Task: estimate the ML-r2SCAN+rVV10 result for a-Ga0.83Zn0.12Sn0.05O1.465 (remark: a learned potential made the glass).
Answer: density 5.37 g/cm³

Task: estimate the ML-DFT (r2SCAN) result for Co40Ni18Zr42 metallic glass (remark: a learned potential made the glass).
Answer: density 7.78 g/cm³